Estimates, from a fitted model

# ML-estimated enthalpy of formation from the elements [eV per atom]; ML-estimated volume per atom [Å³]
Co2F5, -2.18 12.08
Co3Ge, -0.13 11.36
PrSeF, -3.17 19.78
MgRb2F4, -3.40 16.46
Rb2NaLuF6, -3.60 16.95
GdBiO3, -2.51 15.58
GaYCo2, -0.43 16.37
Mo8Dy, 0.02 16.60
As5Pb3, -0.05 25.4
Eu2Se3O12, -1.68 14.70
Si3O5, -2.95 14.38
Fe2Y5O12, -3.15 12.85
Pb2Rh3F13, -1.96 13.42
KRb2LuCl6, -2.45 32.3
BiAg3Se3, -0.20 24.1
Cr6S8Tl (R-3, No. 148), -0.85 17.72
ZnRbCl2F, -2.15 22.9
Ga10Zn2O17, -2.21 10.70
VLu2O4, -3.42 12.56
NiAl2, -0.47 14.57
In2La, -0.58 28.3
BaH2SiGeS6, -0.92 21.9
BeSeO4, -1.54 12.44
AuTbS2, -1.43 24.4
Pd8Mo, -0.08 14.65
Ir3Sn, -0.17 15.27
BaH2Cl2O, -2.02 18.20
CeTeF, -2.94 23.5
ZnH2OF2, -1.85 9.20
Mn3S4, -0.85 18.64
Be2MnH6O6, -1.71 7.87
Cu2Sb3F19, -2.23 13.87